ML-r2SCAN+rVV10 gives tetragonal CdGeAs₂ (#122) (temperature: 300) an isotopically pure average lattice thermal conductivity at 300 K (r2SCAN, BTE) of 7.0 W/(m·K).

ML-r2SCAN gives hexagonal BiYO₃ (#194) (at 300 K) a lattice thermal conductivity without isotope scattering of 5.8 W/(m·K).

ML-r2SCAN predicts that monoclinic Al₂(Te₂O₅)(TeO₃)₂ (#7) (at 300 K) has a lattice thermal conductivity without isotope scattering of 2.81 W/(m·K).

ML-r2SCAN predicts that hexagonal CaSc₄Si₃O₁₃ (#173) has an isotopically pure average lattice thermal conductivity at 300 K (r2SCAN, BTE) of 3.15 W/(m·K).

ML-r2SCAN+U+rVV10 predicts that triclinic ReCl₄ (#2) (at 300 K) has a lattice thermal conductivity without isotope scattering of 1.40 W/(m·K).

ML-r2SCAN predicts that triclinic La₂TeO₆ (#2) (at 300 K) has a lattice thermal conductivity without isotope scattering of 4.4 W/(m·K).

ML-r2SCAN+rVV10 predicts that monoclinic PtSFCl (#11) has an isotopically pure average lattice thermal conductivity at 300 K (r2SCAN, BTE) of 8.7 W/(m·K).

ML-r2SCAN predicts that Pb8RhTi15O39F (Cm) (at 300 K) has a lattice thermal conductivity without isotope scattering of 1.60 W/(m·K).

ML-r2SCAN gives rhombohedral Sr₄Ru₂MoO₁₂ (#148) (at 300 K) a lattice thermal conductivity without isotope scattering of 1.76 W/(m·K).

ML-r2SCAN+rVV10 gives triclinic BeIr₂Se₂O₂ (#1) an isotopically pure average lattice thermal conductivity at 300 K (r2SCAN, BTE) of 19.9 W/(m·K).

ML-r2SCAN gives monoclinic BaV₂O₅(SeO₃) (#12) (at 300 K) a lattice thermal conductivity without isotope scattering of 1.25 W/(m·K).

ML-r2SCAN+rVV10 predicts that HfMo2S8 (Pm) has an isotopically pure average lattice thermal conductivity at 300 K (r2SCAN, BTE) of 11.6 W/(m·K).

ML-r2SCAN predicts that rhombohedral Ho₂O₃ (#167) has an isotopically pure average lattice thermal conductivity at 300 K (r2SCAN, BTE) of 14.1 W/(m·K).

ML-r2SCAN+rVV10 predicts that tetragonal Sr₅PtTe₄ (#139) (at 300 K) has a lattice thermal conductivity without isotope scattering of 4.3 W/(m·K).

ML-r2SCAN+rVV10 gives C20H22N2O (P1) (temperature: 300) an isotopically pure average lattice thermal conductivity at 300 K (r2SCAN, BTE) of 1.53 W/(m·K).

ML-r2SCAN predicts that hexagonal CaF₂ (#189) (at 300 K) has a lattice thermal conductivity without isotope scattering of 3.07 W/(m·K).